Machine-learning estimates, not calculations

P63/mmc LiO(10-10) on R-3m Ba2NF(01-12) was studied in surrogate r²SCAN+rVV10, where its interface separation energy equals 0.72 J m-2.
I-4 Ni3P(110) on Fm-3m Al(111) was studied in surrogate r²SCAN+rVV10, where its interface separation energy equals 2.83 J m-2.
Within surrogate r²SCAN+rVV10, Pa-3 PdSb2(111) on P63/mmc WSe2(0001) (remark: this method failed a lab check: work of separation) is found to have an interface separation energy of 0.76 J m-2.
Within surrogate r²SCAN+rVV10, BaAu2P4 (001) [Fddd] on OsSb2 (010) [Pnnm] is found to have an interface separation energy of 1.36 J m-2.
Tl (0001) on C40-structured TaSi2 (0001) was studied in surrogate r²SCAN+rVV10 (remark: this method has passed no lab check, and failed one on pairs that react), where its work of interfacial separation per unit area equals 1.53 J m-2.
Within surrogate r²SCAN+rVV10, TaN (10-10) [P-6m2] on YPd3 (100) [Pm-3m] is found to have an interface separation energy of 2.84 J m-2.
Within surrogate r²SCAN+rVV10, Bi2Ru2O7 (100) [Fd-3m] on Co (110) [Fm-3m] is found to have an interface separation energy of 2.29 J m-2.
Within surrogate r²SCAN+rVV10, P21/c Pd7Se2(100) on Pmc21 AlInN2(010) [wurtzite (10-10)] (remark: this method failed a lab check: work of separation) is found to have an interface separation energy of 2.15 J m-2.
Pt (111) [Fm-3m] on ScSi (001) [Cmcm] was studied in surrogate r²SCAN+rVV10, where its interface separation energy equals 4.52 J m-2.
Within surrogate r²SCAN+rVV10, Ta2Ni (110) [I4/mcm] on Ge2ON2 (110) [Cmc21] (remark: this method failed a lab check: work of separation) is found to have an interface separation energy of 3.78 J m-2.
Rh (001) on GeO2 (101) (rutile type) was studied in surrogate r²SCAN+rVV10 (remark: this method failed a lab check: a work of adhesion's change between two substrates), where its work of interfacial separation per unit area equals 2.17 J m-2.
ZrSi2 (001) [Cmcm] on Hf3Ge2 (100) [P4/mbm] was studied in surrogate r²SCAN+rVV10, where its interface separation energy equals 3.81 J m-2.
Within surrogate r²SCAN+rVV10, Ge (100) [Fd-3m] on CaCN2 (01-12) [R-3m] is found to have an interface separation energy of 0.63 J m-2.
Within surrogate r²SCAN+rVV10, SnO2 (100) [P42/mnm] on SnSe2 (0001) [P-3m1] is found to have an interface separation energy of 0.29 J m-2.
Tl (0001) on Ta-ended aluminium diboride-structured TaB2 (0001) was studied in surrogate r²SCAN+rVV10 (remark: this method has passed no lab check, and failed one on pairs that react), where its work of interfacial separation per unit area equals 2.25 J m-2.
Within surrogate r²SCAN+rVV10, BaSnO3 (100) [Pm-3m] on ZnIn2Se4 (100) [I-4] is found to have an interface separation energy of 0.33 J m-2.
Ag (111) [Fm-3m] on PbSe (110) [Fm-3m] was studied in surrogate r²SCAN+rVV10 (remark: this method failed a lab check: work of separation), where its interface separation energy equals 0.96 J m-2.
Within surrogate r²SCAN+rVV10, PdGa (100) [P213] on Ti5Si4 (001) [P41212] is found to have an interface separation energy of 3.09 J m-2.
Rh2S3 (100) [Pbcn] on ZnGa2O4 (100) [Fd-3m] was studied in surrogate r²SCAN+rVV10, where its interface separation energy equals 1.44 J m-2.
ScRh3 (100) [Pm-3m] on BaTiO3 (010) [Amm2] was studied in surrogate r²SCAN+rVV10 (remark: this method failed a lab check: work of separation), where its interface separation energy equals 1.62 J m-2.
Within surrogate r²SCAN+rVV10, C2/m Nb6C5(11-1) on Pmmn Cu3Ge(100) is found to have an interface separation energy of 2.98 J m-2.
Within surrogate r²SCAN+rVV10, Rh (100) [Fm-3m] on InTe (111) [Fm-3m] is found to have an interface separation energy of 2.69 J m-2.
P-3m1 Ta2C(10-10) on Fm-3m ThSe(100) was studied in surrogate r²SCAN+rVV10, where its interface separation energy equals 3.42 J m-2.
Al3Sc(111) on LiF(110) (rock salt structure) was studied in surrogate r²SCAN+rVV10 (remark: this method failed a lab check: a work of adhesion's change between two substrates), where its work of interfacial separation per unit area equals 0.62 J m-2.
P63/mmc ZrNi3(0001) on I4/mmm NbGa3(001) was studied in surrogate r²SCAN+rVV10, where its interface separation energy equals 3.51 J m-2.
HfGe2 (010) [Cmcm] on CuGaSe2 (110) [I-42d] was studied in surrogate r²SCAN+rVV10 (remark: this method failed a lab check: work of separation), where its interface separation energy equals 1.49 J m-2.
TaN (10-10) [P-6m2] on NbO (100) [Pm-3m] was studied in surrogate r²SCAN+rVV10, where its interface separation energy equals 4.88 J m-2.
Ru (0001) [P63/mmc] on Nb3B2 (100) [P4/mbm] was studied in surrogate r²SCAN+rVV10, where its interface separation energy equals 5.46 J m-2.
BaB2Se6 (001) [Cmce] on CuAlSe2 (110) [I-42d] was studied in surrogate r²SCAN+rVV10, where its interface separation energy equals 0.26 J m-2.
Within surrogate r²SCAN+rVV10, TlBiTe2 (01-12) [R-3m] on PbI2 (0001) [P63mc] [4H polytype] is found to have an interface separation energy of 0.19 J m-2.
Pmmn RuB2(110) on Pnma Ru2Si(001) was studied in surrogate r²SCAN+rVV10, where its interface separation energy equals 4.61 J m-2.
Within surrogate r²SCAN+rVV10, Rh (111) on ζ-Fe2N-structured V2C (111) (remark: this method has passed no lab check, and failed one on pairs that react) is found to have a work of interfacial separation per unit area of 4.67 J m-2.